Machine-learning estimates for known or invented materials:

Compound & Symmetry & Case & Theory & Remark & Transition level above valence band (+1/0) [eV] \\
\hline
tetragonal Ag1 As4 In1 Si2 & I-4 & As-on-Ag antisite defect (As$_{Ag}$) & ML-r²SCAN+rVV10 with HSE06 band edges & further charges may be stable & 0.64 \\
CaBiCuS3 & P21/m & La on Ca's site & ML-DD-RSH-CAM & further charges may be stable & 2.05 \\
orthorhombic Ga2 In1 P3 & Cmc2$_1$ & P-on-Ga antisite defect (P$_{Ga}$) & ML-HSE06 & further charges may be stable & 1.16 \\
monoclinic N3 W1 Y1 & P2$_1$/m & interstitial H atom (H$_{i}$) & ML-HSE06 & further charges may be stable & 2.32 \\
WO3 & Pnma & interstitial O & ML-HSE06 & further charges may be stable & 1.67 \\
monoclinic As2 O7 Zn2 & C2/c & Ge atom occupying an As lattice site (Ge$_{As}$) & ML-r²SCAN with HSE06 band edges & further charges may be stable & 0.42 \\
pucherite (BiVO$_4$) & - & vanadium-on-Bi antisite defect & ML-r²SCAN with HSE06 band edges & further charges may be stable & 2.12 \\
orthorhombic Ba1 Nb2 O6 & Pbam & Cl atom occupying an O lattice site (Cl$_{O}$) & ML-DD-RSH-CAM & further charges may be stable & 4.28 \\
orthorhombic Sc$_2$Mo$_3$O$_{12}$ & - & Mn atom occupying an O lattice site (Mn$_{O}$) & ML-HSE06 & further charges may be stable & 3.69 \\
rhombohedral F2 Li4 O1 & R-3m & Li vacancy (V$_{Li}$) & ML-r²SCAN with HSE06 band edges & further charges may be stable & 0.61 \\
orthorhombic Al2 Hf1 O5 & Pnma & Al self-interstitial (Al$_{i}$) & ML-r²SCAN with HSE06 band edges & further charges may be stable & 5.41 \\
La3Lu12BiTe6O18 & R-3 & O vacancy & ML-r²SCAN with HSE06 band edges & further charges may be stable & 1.28 \\
CaZn3S4 & I-42m & interstitial S & ML-r²SCAN with HSE06 band edges & further charges may be stable & 0.56 \\
rhombohedral Li8 O6 Pb1 & R-3 & N atom occupying an O lattice site (N$_{O}$) & ML-r²SCAN with HSE06 band edges & further charges may be stable & 1.37 \\
tetragonal Ag1 Al1 Ga1 P5 & I-4 & Ag vacancy (V$_{Ag}$) & ML-HSE06 & further charges may be stable & 0.08 \\
KLi3ZnCu2SnTe6 & I-4 & Zn on Cu's site & ML-r²SCAN+rVV10 with HSE06 band edges & further charges may be stable & 0.97 \\